Machine-learning estimates, not calculations

Within surrogate r2SCAN+rVV10, a ScGe (010)/TiSb2 (101) stack is found to have a work of interfacial separation of 1.6 J/m2.